ML estimates for known or invented materials.

Calculations on Pd₅IrSn₂Al₄Ti in R3m, #160 with ML-r²SCAN yield a wavelength (dip in reflectance) of 455 nm.
Calculations on Nb2BiRu in P63/mmc with ML-r²SCAN yield a wavelength (dip in reflectance) of 501 nm.
With ML-r²SCAN, we obtain for Pd₂Ag₂Ga₅Al₆Cs₂ in Pnma, #62 a wavelength (dip in reflectance) of 590 nm.
With ML-r²SCAN, we obtain for HfCu₃S₄ in I4̄2m, #121 a wavelength (dip in reflectance) of 646 nm.